Output of a DFT surrogate for materials that may not exist

ML-revTPSS run on Sc6Ti6Ag3Au2 in P2221 finished: predicted VBM–CBM gap = 0.00 eV
ML-r²SCAN+U run on Na2VF6 in R3m finished: ΔHf = -3.09 eV per atom
ML-r²SCAN+rVV10 run on Sr₂CaB₂P₄ (1 0 0) surface in C2/m, from the bulk band edges finished: IP = 4.02 eV
ML-r²SCAN+rVV10 run on Cs₂RbTbCl₆ in Fm3̄m finished: electron effective mass m* = 0.94 m_0
ML-r²SCAN+rVV10 run on CsYBr₄ in P2/m finished: effective hole mass = 2.13 m_0
ML-r²SCAN+rVV10 with HSE06 band edges run on CuAu(101) on a fluorite-structured ThO₂(111) substrate finished: Schottky barrier Φn = 2.87 eV
ML-r²SCAN+rVV10 with HSE06 band edges run on I4̄2d AgGaS₂(101)/P3̄m1 CaMg₂N₂(101̄1) heterostructure finished: valence band offset Ev(AgGaS₂) − Ev(CaMg₂N₂) = -0.68 eV
ML-r²SCAN with HSE06 band edges run on KHfS2F in P21/m, Ba on K's site, in the growth that favours it most (remark: further charges may be stable) finished: formation energy ΔEf with the Fermi level at the center of the bandgap = -0.86 eV
ML-r²SCAN+rVV10 run on Cs₆LiMgAlSb₄ in I4̄2m finished: bulk modulus B0 = 16.3 GPa
ML-BEEF-vdW, on RPBE's structures run on Zr3Si in I4/mmm, (114) surface finished: energy of adsorption Ead of oxygen at the BEEF-vdW level = -3.19 eV
ML-HSE06 run on SmAgS₂ in P2₁2₁2₁, V_Ag center (remark: further charges may be stable; 4f levels left out) finished: (0/-1) defect level above the top of the valence band = 0.05 eV
ML-HSE06 run on CsTaV2O8 in C2221 finished: electronic contribution to the dielectric constant = 3.38